Rough figures, taken from calculations and perturbed at random.

This section concerns the complex formed by substitutional Se on the P site and substitutional Si on the In site (Se_P–Si_In) in indium phosphide (InP), whose complex binding energy for neutral pair from neutral constituents (> 0 is attractive) in approximate HSE06 is about -0.5 eV.
For the complex formed by a Ge substitutional and a Ge substitutional (Ge_Si–Ge_Si) in silicon (Si), approximate HSE06 gives the complex binding energy for neutral pair from neutral constituents (> 0 is attractive) as about -0.26 eV.
Density functional theory with approximate HSE06 puts the complex binding energy for neutral pair from neutral constituents (> 0 is attractive) for the complex formed by substitutional Si on the La site and substitutional Zr on the La site (Si_La–Zr_La) in hexagonal lanthanum oxide (P3̄m1) (remark: the host may rearrange around Si_La–Zr_La(0); a level of Zr_La(0) may be missing) at 0.81 eV.
According to approximate HSE06, the complex binding energy for neutral pair from neutral constituents (> 0 is attractive) for Si on As's site next to Sn on Ga's site in zinc-blende GaAs (F-43m) equals 1.8 eV.
In approximate HSE06, the complex binding energy for neutral pair from neutral constituents (> 0 is attractive) associated with Al on Si's site next to interstitial F in α-quartz SiO2 (P3221) (remark: Al_Si–F_i(0) can rearrange into a lower defect; Al_Si–F_i can rearrange into a lower defect; F_i can rearrange into a lower defect) is about 1.4 eV.
Q: What is the approximate HSE06 complex binding energy for neutral pair from neutral constituents (> 0 is attractive) for Be on Ga's site next to Ca on Ga's site in wurtzite GaN (P63mc)? A: about 0.9 eV.
With approximate HSE06, the complex binding energy for neutral pair from neutral constituents (> 0 is attractive) for the complex formed by substitutional Li on the Ga site and substitutional Mn on the Ga site (Li_Ga–Mn_Ga) in gallium nitride (GaN) is about 1.7 eV.
Result for the complex formed by substitutional Cl on the C site and a C interstitial (Cl_C–Cᵢ) in 4H-silicon carbide (remark: Cl_C–C_i(0) has rearranged away from the named sites), approximate HSE06 level, complex binding energy for neutral pair from neutral constituents (> 0 is attractive): 3.51 eV.
Note on the complex formed by substitutional P on the Si site and a C vacancy defect (P_Si–Vac_C) in zinc-blende silicon carbide: complex binding energy for neutral pair from neutral constituents (> 0 is attractive) with approximate HSE06 is about 0.42 eV.
Next is a vacancy of Si next to interstitial H in alpha-quartz SiO2 (P3221), where approximate HSE06 puts the complex binding energy for neutral pair from neutral constituents (> 0 is attractive) at 5.0 eV.
In the case of P on Si's site next to P on Si's site in 3C-SiC (F-43m), the complex binding energy for neutral pair from neutral constituents (> 0 is attractive) from approximate HSE06 is about -0.72 eV.
